ML-r²SCAN+rVV10 gives NiAl(110) deposited on GaPO4(01−12) (remark: this method failed a lab check) a W_sep of 0.89 J m-2.
ML-r²SCAN+rVV10 predicts that Co(0001) on Mo2N(001) (anti-anatase structure) (remark: this method failed a lab check) has a W_sep of 3.66 J m-2.